| crystal | symmetry | theory | remark | result |
|---|---|---|---|---|
| ZrPd2Pt4 | C2/m | ML-r²SCAN | - | reflectivity (450 nm) 59.4 % |
| RbAu(ClO3)4 | C2 | ML-r²SCAN | - | energy offset between the first and second valence bands 0.031 eV |
| monoclinic Pb4Sn2Tb2O11 | P21/c | ML-r²SCAN | - | dimensionless Fröhlich coupling strength for electrons 2.06 |
| tetragonal Os2LuSi2 | I4/mmm | ML-r²SCAN | probably metallic, and in good metals electrons carry most of the heat | minimum lattice contribution to the thermal conductivity 0.89 W m-1 K-1 |